# Machine-learning estimates for real and hypothetical materials

[ML-DFT-HSE06] triclinic Cu2MnF8 (P-1, triclinic): estimated electronic band gap = 2.76 eV